Machine-learning estimates, not calculations

crystal  method  remark  interface separation energy [J/m2]
tetragonal CrO$_2$(100) on top of trigonal CaCd$_2$Sb$_2$(10$\bar{1}$1)  ML-predicted r2SCAN+rVV10  this method failed a lab check: work of separation  1.16
hexagonal Hf(0001) on top of cubic GaAs(110)  ML-predicted r2SCAN+rVV10  this method failed a lab check: work of separation  2.74
P63/mmc Ru2B3(10-12) on P42/mnm SnO2(101)  ML-predicted r2SCAN+rVV10  this method failed a lab check: work of separation  2.67
rock-salt TbTe(100) on top of monoclinic HgCdO$_2$(11$\bar{1}$)  ML-predicted r2SCAN+rVV10  this method failed a lab check: work of separation  2.22